Values estimated by a neural network for materials that may not exist.

compound & symmetry & case & functional & remark & result \\
\hline
amorphous SiO2/HfO2 interface modified by an oxide layer of 75 at.% Be and 25 at.% Ti on a cation basis & - & - & ML-r2SCAN meta-GGA & a learned potential made the glass; this method failed a lab check; the HfO2 is largely crystalline & gate threshold voltage shift 0.12 V \\
ScVPt6 & P4/mmm & - & ML-r2SCAN meta-GGA & - & electron-phonon resistivity at 300 K 20 μΩ cm \\
CaHfO3/LaIn0.25Al0.75O3, strained to NdScO3 (001) & - & - & an ML model of a dielectric-dependent hybrid + SOC & this method failed a lab check & valence band offset of the first layer with respect to the second layer -0.4 eV \\
Ga2BeO4 & #227 & - & ML-r2SCAN meta-GGA & - & optical permittivity ε_opt 3.6 \\
Tm2Pd2Zn & P4/mbm & Zn and Pd on each other's sites, charge: 0 & ML-r2SCAN meta-GGA & - & defect formation energy E_form of a closely spaced antisite pair 0.9 eV \\
TaNaK2S4 & #43 & - & ML-r2SCAN+rVV10 & - & effective mass of electrons 1.8 m_e \\
Be2NiSiSe4 & I-4 & Ni vacancy, in the growth that favours it most & ML-r2SCAN with HSE06 band edges & further charges may be stable & formation energy with the Fermi level at midgap 0.4 eV \\
K2Zn3S4 & Ibam & (010) surface, from the bulk band edges & ML-HSE06 hybrid DFT & - & ionization potential (IP) 5.8 eV \\
IrScGe3 & #107 & - & ML-r2SCAN meta-GGA & without LO-TO splitting & ω_max(Γ) 287 1/cm \\
Ag2BaSiS2Se2 & #5 & - & ML-r2SCAN+rVV10 & without LO-TO splitting & ω_max(Γ) 506 1/cm \\
La3CuO5 & Pnma & - & ML-r2SCAN meta-GGA & - & optical permittivity ε_opt 4.7 \\
MnGd15Ca8O32 & #1 & - & ML-r2SCANh & - & optical permittivity ε_opt 3.6 \\
GaMg2LaO5 & #12 & - & ML-r2SCAN meta-GGA & - & bulk modulus K 137 GPa \\
SnCaO3 & #161 & vanadium dopant on a tin site & ML-HSE06 hybrid DFT & further charges may be stable & acceptor ionization energy (0/-) 3.3 eV \\
monolayer Bi2Te3 on Co(10-10) & - & - & ML-r2SCAN+rVV10 with HSE06 band edges & this method failed a lab check & Schottky barrier height for electrons -0.7 eV \\
La2MnInO6 & P21/c & In and Mn on each other's sites, charge: 0 & ML-r2SCAN meta-GGA & - & defect formation energy E_form of a closely spaced antisite pair 0.2 eV \\
Pt & #229 & (3 1 0) surface plane & ML-r2SCAN meta-GGA & - & surface formation energy 1.9 J/m2 \\
TiMnSn2O5 & P21/c & - & ML-r2SCAN+U & without LO-TO splitting & ω_max(Γ) 700 1/cm \\
Mg3P8Te3 & P21/m & C on P's site & ML-DD-RSH-CAM & further charges may be stable & acceptor ionization energy (0/-) 0.2 eV \\
GaP & #186 & H_i defect, optimal growth conditions for forming the defect & ML-r2SCAN with HSE06 band edges & further charges may be stable & formation energy with the Fermi level at midgap 2.3 eV \\
FeNiAs4Pd3Au3 & P31m & - & ML-r2SCAN meta-GGA & - & predicted VBM–CBM gap 0.0 eV \\
Be2GeSiAs4 & I-4 & As vacancy & ML-HSE06 hybrid DFT & further charges may be stable & (+/0) donor level above the valence band 0.4 eV \\
Au2Ti6CN2 & #166 & - & ML-r2SCAN meta-GGA & - & bulk modulus K 188 GPa \\
MgCa5Te6 & #12 & Al_Mg defect, optimal growth conditions for forming the defect & ML-r2SCAN+rVV10 with HSE06 band edges & further charges may be stable & formation energy with the Fermi level at midgap 1.0 eV \\